Machine-learning estimates for materials that may not exist (not simulated directly)

Formula & Method & Remark & n-type Schottky barrier height [eV] \\
\hline
tetragonal NbPd$_{3}$ (101)/hexagonal magnesium telluride (11$\bar{2}$0) Schottky contact & ML-r²SCAN+rVV10 with HSE06 band edges & this method failed a lab check & 1.28 \\
fcc copper (110)/trigonal AgScSe$_{2}$ (0001) Schottky contact & ML-r²SCAN+rVV10 with HSE06 band edges & this method failed a lab check & 0.57 \\
Pm-3m ScPt(111) on Fm-3m RbCl(100), fit 2 & ML-r²SCAN+rVV10 with HSE06 band edges & this method failed a lab check & 1.34 \\
hexagonal Zr$_{5}$Si$_{3}$ (0001)/rhombohedral ScAlCO (01$\bar{1}$2) Schottky contact & ML-r²SCAN+rVV10 with HSE06 band edges & this method failed a lab check & 0.41 \\
rhombohedral trinickel diselenide (01$\bar{1}$2)/rhombohedral lanthanum aluminate (0001) Schottky contact & ML-r²SCAN+rVV10 with HSE06 band edges & this method failed a lab check & 1.89 \\
P6/mmm ZrB2(0001) on Fm-3m RbF(100) & ML-r²SCAN+rVV10 with HSE06 band edges & this method failed a lab check & 1.69 \\
cubic iron (100)/rock-salt terbium nitride (100) Schottky contact & ML-r²SCAN+rVV10 with HSE06 band edges & this method failed a lab check; 4f levels left out & -0.23 \\
Fm-3m NbN(100) on I23 Bi12SiO20(110) & ML-r²SCAN+rVV10 with HSE06 band edges & this method failed a lab check & 0.64 \\
cubic hafnium carbide (100)/rhombohedral gallium oxide (0001) Schottky contact & ML-r²SCAN+rVV10 with HSE06 band edges & this method failed a lab check & 0.97 \\
face-centered cubic silver (100)/tetragonal NiSi$_{3}$P$_{4}$ (102) Schottky contact & ML-r²SCAN+rVV10 with HSE06 band edges & this method failed a lab check & 0.58 \\
cubic cobalt disilicide (111)/monoclinic hexaindium heptasulfide (001) Schottky contact & ML-r²SCAN+rVV10 with HSE06 band edges & this method failed a lab check & 0.21 \\
tetragonal molybdenum dioxide (001)/scheelite calcium tungstate (001) Schottky contact & ML-r²SCAN+rVV10 with HSE06 band edges & this method failed a lab check & 1.76 \\
hexagonal niobium nitride (10$\bar{1}$0)/pyrochlore lanthanum zirconate (110) Schottky contact & ML-r²SCAN+rVV10 with HSE06 band edges & this method failed a lab check & 2.60 \\
α-MoB (001)/cubic calcium oxide (100) Schottky contact & ML-r²SCAN+rVV10 with HSE06 band edges & this method failed a lab check & 2.54 \\
fcc cobalt (100)/cubic zinc sulfide (110) Schottky contact & ML-r²SCAN+rVV10 with HSE06 band edges & this method failed a lab check & 1.23 \\
C2/c Cu6Sn5(100) on Fm-3m NaF(100), fit 2 & ML-r²SCAN+rVV10 with HSE06 band edges & this method failed a lab check & 3.78 \\